glassy Zr0.37Al0.37Zn0.26O1.55 by ML-DFT-r2SCAN (remark: a learned potential made the glass) -> static dielectric constant ε0 16
amorphous As27Ge3Se66S4 by ML-DFT-r2SCAN (remark: a learned potential made the glass) -> static dielectric constant ε0 10
glassy La0.94Y0.06O1.5 by ML-DFT-r2SCAN (remark: a learned potential made the glass) -> static dielectric constant ε0 26
glassy Ti0.46Nb0.29Zr0.13Te0.12O2.15 by ML-DFT-r2SCAN (remark: a learned potential made the glass) -> static dielectric constant ε0 26
amorphous Al68Zr27Ti5 oxide by ML-DFT-r2SCAN (remark: a learned potential made the glass) -> static dielectric constant ε0 13
glassy hafnium lanthanum scandium oxynitride (La/(Hf+La+Sc) = 0.35, Sc/(Hf+La+Sc) = 0.2, N/(N+O) = 0.08) by ML-DFT-r2SCAN (remark: a learned potential made the glass) -> static dielectric constant ε0 22
glassy silicon gallium oxynitride (Ga/(Si+Ga) = 0.21, N/(N+O) = 0.23) by ML-DFT-r2SCAN (remark: a learned potential made the glass) -> static dielectric constant ε0 5.9
amorphous Mo54Ba37Mg9 oxide by ML-DFT-r2SCAN (remark: a learned potential made the glass) -> static dielectric constant ε0 12
glassy La0.67Y0.18Si0.15O1.58 by ML-DFT-r2SCAN (remark: a learned potential made the glass) -> static dielectric constant ε0 22
glassy germanium oxynitride (N/(N+O) = 0.75) by ML-DFT-r2SCAN (remark: a learned potential made the glass) -> static dielectric constant ε0 10
glassy Si0.64In0.26Ga0.1O1.82 by ML-DFT-r2SCAN (remark: a learned potential made the glass) -> static dielectric constant ε0 6.8
glassy Te-S-Zr (30 at.% S and 20 at.% Zr, balance Te) by ML-DFT-r2SCAN (remark: a learned potential made the glass) -> static dielectric constant ε0 24
glassy Ta0.73Nb0.16Zr0.11O2.44 by ML-DFT-r2SCAN (remark: a learned potential made the glass) -> static dielectric constant ε0 20
glassy La0.61Ti0.21Al0.18O1.6 by ML-DFT-r2SCAN (remark: a learned potential made the glass) -> static dielectric constant ε0 22
glassy Sb0.47Se0.08S0.45 by ML-DFT-r2SCAN (remark: a learned potential made the glass) -> static dielectric constant ε0 23
amorphous Si51Nb30N19 at 2.381 g/cm³ by ML-DFT-r2SCAN (remark: a learned potential made the glass) -> static dielectric constant ε0 17
glassy Ge0.33Te0.25S0.42 by ML-DFT-r2SCAN (remark: a learned potential made the glass) -> static dielectric constant ε0 11
amorphous Al56Si25P19 oxide by ML-DFT-r2SCAN (remark: a learned potential made the glass) -> static dielectric constant ε0 5.6
glassy Ta0.65Si0.3Zr0.05O2.33 by ML-DFT-r2SCAN (remark: a learned potential made the glass) -> static dielectric constant ε0 12
glassy Al0.93Y0.07O1.5 by ML-DFT-r2SCAN (remark: a learned potential made the glass) -> static dielectric constant ε0 9
glassy As0.18Se0.29S0.53 by ML-DFT-r2SCAN (remark: a learned potential made the glass) -> static dielectric constant ε0 7.2
amorphous W12Sb72Te16 by ML-DFT-r2SCAN (remark: a learned potential made the glass) -> static dielectric constant ε0 35
glassy Hf0.62Al0.23Mg0.08Ti0.07O1.8 by ML-DFT-r2SCAN (remark: a learned potential made the glass) -> static dielectric constant ε0 17
glassy Zr0.83Ti0.17O2 by ML-DFT-r2SCAN (remark: a learned potential made the glass) -> static dielectric constant ε0 25